Surrogate-model predictions

crystal, theory, remark, ideal work of separation [J m-2]
Pm-3m ScRh3(100) on P21/c ZnAs2(100), estimated r²SCAN+rVV10, this method failed a lab check: work of separation, 2.74
sodium(110) on a germanium dioxide (0001) (quartz structure) substrate, estimated r²SCAN+rVV10, this method failed a lab check: a work of adhesion's change between two substrates, 0.77
titanium monoselenide (10-10) [P63/mmc] on V3Sn(100) [Pm-3n], estimated r²SCAN+rVV10, -, 2.06
tungsten carbide (10-10) [P-6m2] on NaScO2(10-14) [R-3m], estimated r²SCAN+rVV10, this method failed a lab check: work of separation, 0.79
F-43m ZnTe(100) on Fddd SrN6(001), estimated r²SCAN+rVV10, -, 0.39
Cmcm CaAg(001) on Fm-3m Pd(100), estimated r²SCAN+rVV10, -, 3.33
cadmium(0001) on a gallium nitride (11−20) (wurtzite structure) substrate, estimated r²SCAN+rVV10, this method failed its lab check, 1.03
hafnium(0001) on a lead tungstate (101) (scheelite structure) substrate, estimated r²SCAN+rVV10, this method failed a lab check: a work of adhesion's change between two substrates, 1.74